These notes report only estimates from a machine-learned model of what the named methods would give, not calculations or measurements. Some random noise has been added.

The estimated r2SCAN prediction for the work of separation of CuAu(101) on Ni2Si(210) (Co2Si structure) with a sheet density of 6.4e14 B atoms per cm² trapped beneath the film (remark: not checked against measurements) is about 2.4 J/m2.
For the work of separation (relaxed separated slabs minus the joined interface, per unit area, with the impurity on its preferred side) for the Ti(0001)/AlF3(10-10) (rhombohedral trifluoride structure) interface after the addition of Cl at 1.00 monolayer coverage (remark: not checked against measurements), the estimated r2SCAN value is 0.0 J/m².
System: Cu(001) in contact with SiC(11-20) (4H structure) across an interface containing an amount of O equivalent to 1/4 ML (remark: this method failed its lab check); functional: estimated r2SCAN+rVV10; impurity-modified work of separation: about 2.7 J/m².
The work of separation (relaxed, with the impurity staying on whichever surface gives the lower energy) that estimated r2SCAN+rVV10 assigns to Au(111) on lithium niobate-type LiTaO3(10-10) with 2/3 ML of Cl trapped beneath the film (remark: this method failed a lab check: a work of adhesion's change between two substrates) is 0.8 J/m2.
Checked the estimated r2SCAN work of separation after relaxation for the Rh(111)-on-Hf-ended SrHfO3(101) (orthorhombic perovskite structure) interface carrying H at a coverage of 1/2 ML (remark: not checked against measurements) and got 0.6 J/m2.
What does estimated r2SCAN give for the relaxed work of separation (cost per unit area of detaching the film, with the impurity on the more favourable face) of the Mo(110)/V-ended V3Si(001) (A15 structure) interface with 0.58 ML of B (remark: not checked against measurements)? 4.59 J/m2.
The estimated r2SCAN+rVV10 number for the relaxed separation work of TiN(001) on VB(101) (CrB structure) with N at 0.19 monolayer coverage between them (remark: this method has passed no lab check, and failed one on pairs that react) is about 2.8 J/m².
For the Al3Sc(111)/rock salt-type TaN(001) boundary decorated with N at a coverage of 0.85 ML (remark: not checked against measurements), we find the estimated r2SCAN work of separation after relaxation to be 1.57 J/m².
The estimated r2SCAN+rVV10 prediction for the work of separation (relaxed separated slabs minus the joined interface, per unit area, with the impurity on its preferred side) of Ag(001) on TiC(001) (rock salt structure) with C impurities at 1.1e15 cm⁻² where the two meet (remark: this method has passed no lab check, and failed one on pairs that react) is 2.0 J/m².
Modelling a film of Ni(111) on corundum-type Ga2O3(0001) with Si at 0.62 monolayer coverage at the interface (remark: this method failed a lab check: a work of adhesion's change between two substrates) with estimated r2SCAN+rVV10, one finds that the work of separation (relaxed, with the impurity staying on whichever surface gives the lower energy) is 1.44 J/m².
[estimated r2SCAN+rVV10] The work of separation for Sn(100) on RuSi(110) (caesium chloride structure) with Cr at a dose of 7.0e14 cm^-2 between them (remark: this method has passed no lab check, and failed one on pairs that react) is about 2.61 J/m².
Method: estimated r2SCAN; property: relaxed work of separation (cost per unit area of detaching the film, with the impurity on the more favourable face); structure: Nb(110) on V2C(111) (ζ-Fe2N structure) with an amount of F equivalent to 0.75 ML between them (remark: not checked against measurements); value: about 1.24 J/m2.
The estimated r2SCAN number for the impurity-modified work of separation of HfC(001) (rock salt structure) covered first with 0.58 ML of S and then with W(110) (remark: not checked against measurements) is 0.16 J/m².
